Surrogate-model predictions for possibly hypothetical materials:

Calculations on tetragonal Eu$_{3}$Y$_{6}$Re$_{6}$Sn$_{18}$Pt$_{2}$ (I4/mmm, no. 139) with ML-r²SCAN yield a reflectance at a wavelength of 450 nm of 48 %.
With ML-r²SCAN, we obtain for trigonal NiHf$_{2}$Ge$_{2}$ (P$\bar{3}$, no. 147) a mean atomic volume of 17 A^3/atom.